Estimated by a model fitted to DFT

Calculations on P-3m1 Ba3MgNb2O9(01-11) on Fm-3m CaS(100) with ML-estimated r2SCAN+rVV10 yield a work of separation of 1.6 J/m².
Calculations on Ni(111) in contact with rutile-structured OsO2(101) with ML-estimated r2SCAN+rVV10 (remark: this method has passed no lab check, and failed one on pairs that react) yield a work of separation of 2.8 J/m².
Calculations on YPO4(100) covered by Er(0001) with ML-estimated r2SCAN+rVV10 (remark: this method failed a lab check: work of separation) yield a work of separation of 1.6 J/m².
With ML-estimated r2SCAN+rVV10, we obtain for TaON(11-1) covered by Ta3B2(100) (remark: this method failed a lab check: work of separation) a work of separation of 3.6 J/m².